compound  symmetry  method  effective mass of a hole (m*_h) [m_0]
cubic Cs2AgSbCl6  No. 225  ML-r2SCAN+rVV10  0.42
hexagonal CeGdH2I4  No. 187  ML-r2SCAN+rVV10  14.8
tetragonal LiGaSe2  No. 115  ML-r2SCAN meta-GGA  0.82
tetragonal LaBi2O4F  No. 123  ML-r2SCAN meta-GGA  1.32
monoclinic CuTi2O2(PaO4)2  No. 5  ML-r2SCAN meta-GGA  7.4
SrSc2Te4  Pnma  ML-r2SCAN+rVV10  0.43
monoclinic CsSr3I7  No. 12  ML-r2SCAN+rVV10  2.80
Cs2RbUCl6  Pmmn  ML-r2SCAN+U+rVV10  29.2
triclinic C8H8O3  No. 2  ML-r2SCAN+rVV10  6.2
Sm6TiV2O16  C2  ML-r2SCAN meta-GGA  4.2
hexagonal Au6GeWSe8  No. 186  ML-r2SCAN meta-GGA  0.92
monoclinic ScBrI2  No. 12  ML-r2SCAN+rVV10  1.02
monoclinic BaCa2Cl7  No. 12  ML-r2SCAN meta-GGA  5.2
tetragonal InOF  No. 92  ML-r2SCAN meta-GGA  3.3
triclinic Nb3V3O2F22  No. 1  ML-r2SCAN+U+rVV10  25.9
monoclinic BaYAgO3  No. 11  ML-r2SCAN meta-GGA  2.94
K2NaBiI4  P21/c  ML-r2SCAN+rVV10  2.70
Li2SrGeO4  P3121  ML-r2SCAN meta-GGA  6.1
monoclinic Ba3Hf2MoO9  No. 12  ML-r2SCAN+U  4.2
monoclinic C17H16FNO  No. 4  ML-r2SCAN+rVV10  10.3
tetragonal BaSr2Bi2  No. 139  ML-r2SCAN+rVV10  0.49
monoclinic LaSb(TaO4)2  No. 11  ML-r2SCAN+U+rVV10  3.00
rhombohedral NiTiF6  No. 148  ML-r2SCAN+U  17.0
C4H10MgS2  C2/c  ML-r2SCAN+rVV10  4.6